All values below are estimates from a machine-learned model of what the named method would give, not calculations or measurements. Some random noise has been added.

In the ML-predicted HSE06 description of zinc-blende GaAs containing a single Co interstitial and Ni occupying one Ga site as nearest neighbours (remark: all defects neutral), the defect-pair binding energy is about 1.2 eV.
Evaluating the pairing energy (isolated neutral defects minus neutral pair, positive if bound) for the nearest-neighbour configuration of an empty N lattice site and an interstitial Ru atom in wurtzite AlN with ML-predicted HSE06 gives 4.3 eV.
In the ML-predicted r2SCAN description of the W/Si(110) heterointerface hosting Be occupying one Si site (remark: an idealized interface), the minimum segregation energy (interface minus semiconductor interior, at the most favourable site) is -1.7 eV.
Note on a complex of the Ni-on-Mg substitution and S at a site normally held by O at nearest-neighbour separation in rock-salt MgO: binding energy (drop in energy from two distant neutral defects to one neutral pair) with ML-predicted HSE06 is 0.9 eV.
Estimated dopant segregation energy (best interface site relative to the semiconductor interior, negative if the interface is preferred) for the CaAl2/Si(001) interface with the Mn_i defect (remark: an idealized interface) (ML-predicted r2SCAN): -1.1 eV.
For the V_Se defect next to Ge at a site normally held by Mo in monolayer MoSe2, the binding energy (neutral pair relative to its separate neutral parts, positive if bound) at the ML-predicted HSE06 level of theory is 2.72 eV.
With exchange and correlation described by ML-predicted HSE06, the neutral-pair binding energy (positive when the pair is more stable than its separate neutral parts) for vanadium on the Ge sublattice paired with a single Ba atom replacing Ge at nearest-neighbour distance in SiGe (F-43m) is 2.2 eV.
For the dopant segregation energy (best interface site relative to the semiconductor interior, negative if the interface is preferred) of a single Hf interstitial in the interfacial region of Ti2Ga3/Si(111) (remark: an idealized interface), ML-predicted r2SCAN yields -2.5 eV.
The ML-predicted r2SCAN+rVV10 number for the relaxed separation work of the interface between W(110) and matlockite-type LaOBr(001) containing P at 3/4 monolayer coverage (remark: this method failed a lab check: a work of adhesion's change between two substrates) is about 0.5 J/m².
Applied to CeO2 (Fm-3m) with a single O interstitial sitting right next to a single Mo interstitial (remark: all defects neutral), ML-predicted HSE06 gives the binding energy as 2.1 eV.
In ML-predicted HSE06, the binding energy of the added interstitial associated with silicon containing an extra B atom between lattice sites attached to the Be3V complex (remark: all defects neutral) is 3.30 eV.
In ML-predicted r2SCAN, the work of separation (relaxed separated slabs minus the joined interface, per unit area, with the impurity on its preferred side) associated with TiO2-ended SrTiO3(001) (cubic perovskite structure) covered first with 5.3e14 Ti atoms per square centimetre and then with TiN(001) (remark: not checked against measurements) is about 1.1 J/m2.
Based on ML-predicted HSE06, the binding energy (neutral pair relative to its separate neutral parts, positive if bound) for Ge containing Ag on a host lattice site and the Se-on-Ge substitution as nearest neighbours is estimated at about 1.9 eV.
ML-predicted r2SCAN+rVV10 predicts the relaxed separation energy per unit area for the interface between Ag(001) and cubic perovskite-type SrMoO3(110) containing S at a dose of 4.5e14 cm^-2 (remark: this method has passed no lab check, and failed one on pairs that react) to be 1.3 J/m2.
With the ML-predicted HSE06 functional, the pair binding energy for the 1NN complex of the W_Ge substitutional defect with the Ru_Si substitutional defect in SiGe, ordered as zinc blende (the real alloy is random) (remark: all defects neutral) works out to 1.11 eV.
With the ML-predicted r2SCAN functional, the segregation energy (energy change on moving the dopant from inside the semiconductor to its most stable interface site) for an interface between Re and SiGe(001) containing the Mo_i defect (remark: an idealized interface) works out to about -2.84 eV.
In this work, the defect binding energy (pair and separate parts all uncharged, positive means bound) for a single H atom replacing C and a single Mo atom replacing Si side by side in 4H-SiC at the ML-predicted HSE06 level is 2.1 eV.
Note that the ML-predicted r2SCAN+rVV10 separation energy per unit area (after relaxation, impurity kept on the side that minimizes the energy) for In(101) deposited over O at a coverage of 0.83 ML on lithium niobate-type LiNbO3(11-20) (remark: this method failed a lab check: a work of adhesion's change between two substrates) is 1.0 J/m².
